Estimated by a model fitted to DFT

Crystal & Method & Remark & Ideal work of separation [J/m^2] \\
\hline
cubic SrZrO$_3$(100) with a FeCo(110) overlayer & estimated r2SCAN+rVV10 & this method failed a lab check: work of separation & 1.37 \\
RbDyS$_2$(10$\bar{1}$1) with a CoSn$_2$(101) overlayer & estimated r2SCAN+rVV10 & this method failed a lab check: work of separation & 0.53 \\
Cu$_2$CdSiSe$_4$(010) with a PtTe(0001) overlayer & estimated r2SCAN+rVV10 & this method failed a lab check: work of separation & 0.45 \\
MgO(100) with a CuAl(11$\bar{2}$) overlayer & estimated r2SCAN+rVV10 & this method failed a lab check: work of separation & 0.8 \\
Ta$_3$AlC$_2$(0001) with a Cd(0001) overlayer & estimated r2SCAN+rVV10 & - & 3.29 \\
Pt(111) with a TaN(11$\bar{2}$0) (P$\bar{6}$m2) overlayer & estimated r2SCAN+rVV10 & - & 4.35 \\
Ge(100) with a NdS(100) overlayer & estimated r2SCAN+rVV10 & this method failed a lab check: work of separation & 1.39 \\
Ba$_3$As$_{14}$(010) with a V$_3$Sn(110) overlayer & estimated r2SCAN+rVV10 & this method failed a lab check: work of separation & 3.46 \\
YNiSb(110) with a Ru$_5$Si$_3$(110) overlayer & estimated r2SCAN+rVV10 & this method failed a lab check: work of separation & 2.81 \\
AlB2-type YSi$_2$(10$\bar{1}$1) with a Pd$_2$B(010) overlayer & estimated r2SCAN+rVV10 & - & 2.34 \\
Fe(110) on Hf-ended HfB2(0001) (aluminium diboride structure) & estimated r2SCAN+rVV10 & this method has passed no lab check, and failed one on pairs that react & 4.87 \\
I4/m Nb4N5(100) on Fm-3m CaO(100) & estimated r2SCAN+rVV10 & this method failed a lab check: work of separation & 1.12 \\
TlInSe$_2$(110) with an In(001) overlayer & estimated r2SCAN+rVV10 & this method failed a lab check: work of separation & 0.68 \\
I4/mcm CuAl2(101) on P63/mmc Tm(10-10) & estimated r2SCAN+rVV10 & - & 2.93 \\
B$_6$P(10$\bar{1}$1) with a Sr$_2$B$_2$O$_5$(101) overlayer & estimated r2SCAN+rVV10 & - & 0.43 \\
Cmcm ZrSi(010) on P21/c Ca3WO6(010) & estimated r2SCAN+rVV10 & this method failed a lab check: work of separation & 1.41 \\